Throughout this document, values are a machine-learned model's estimates of what the named functional would produce, not calculations or measurements. Some random noise has been added.

Using ML-HSE06, we find that the neutral binding energy (referenced to the two isolated neutral defects, positive if pairing is favoured) for the Ta interstitial in the first coordination shell of As at a site normally held by O in Y2O3 (Ia-3) is about 4.6 eV.
In the case of Sn on the Si sublattice adjacent to Ta occupying one Si site in Si (Fd-3m), the binding energy (neutral pair relative to its separate neutral parts, positive if bound) from ML-HSE06 is 1.0 eV.
In the ML-HSE06 description of the 1NN complex of a single Se atom replacing C with an interstitial H atom in 4H-SiC, the neutral-pair binding energy (positive when the pair is more stable than its separate neutral parts) is about 0.90 eV.
ML-HSE06 predicts the neutral-pair binding energy for the Nb interstitial with Sr occupying one Ga site as its nearest neighbour in Ga2O3 (C2/m) to be 3.85 eV.
At the ML-r2SCAN+rVV10 level, the relaxed work of separation (cost per unit area of detaching the film, with the impurity on the more favourable face) for Rh(111) on TiO2(101) (rutile structure) with 11.0 atoms of H per square nanometre where the two meet (remark: this method failed a lab check: a work of adhesion's change between two substrates) is 0.6 J/m².
For reference, the ML-HSE06 pair binding energy (energy of the isolated neutral defects minus that of the neutral pair) for a defect pair in TiO2 (P42/mnm) with Au at an interstitial site next to Sb occupying one Ti site is about 1.6 eV.
The table lists the ML-r2SCAN segregation energy for N on the Si sublattice at the interface of Hf2Si on SiGe(001) (remark: an idealized interface) as -4.2 eV.
For reference, the ML-r2SCAN+rVV10 relaxed work of separation for an overlayer of RuAl(110) on ReB2(11-20) (rhenium diboride structure) with Mn at a dose of 1.3e15 cm^-2 at the buried interface (remark: this method has passed no lab check, and failed one on pairs that react) is 4.81 J/m2.
Within ML-r2SCAN+rVV10, the relaxed separation work for the TiN(001)/TiO2-ended cubic perovskite-type SrTiO3(001) boundary decorated with an amount of Al equivalent to 0.12 ML (remark: this method failed a lab check: a work of adhesion's change between two substrates) comes to 1.56 J/m2.
The relaxed work of adhesion for the interface between Pt(111) and B-ended TiB2(0001) (aluminium diboride structure) containing Zr at an areal density of 9.0 nm^-2 (remark: this method has passed no lab check, and failed one on pairs that react), according to ML-r2SCAN+rVV10, is 5.3 J/m2.
The ML-r2SCAN result for the work of separation (relaxed separated slabs minus the joined interface, per unit area, with the impurity on its preferred side) of Al(111) in contact with tugarinovite-type MoO2(010) across an interface containing a sheet density of 2.5e14 C atoms per cm² (remark: not checked against measurements) is 1.19 J/m2.
The ML-HSE06 result for the pairing energy (isolated neutral defects minus neutral pair, positive if bound) of an interstitial Cl atom as a nearest neighbour of N substituting for S in bulk 2H-WS2 is 1.8 eV.
In ML-HSE06, the pair stabilization energy (energy saved by combining two neutral defects into a neutral complex) associated with a defect pair in bulk hexagonal BN with the Sn-on-B substitution next to one Bi atom in place of a host N atom is 2.43 eV.
ML-r2SCAN segregation energy (final minus initial energy as the dopant leaves the semiconductor interior for the best interface site) for Ge at a site normally held by Si where ScPt3 meets Si(111) (remark: an idealized interface): -0.1 eV.
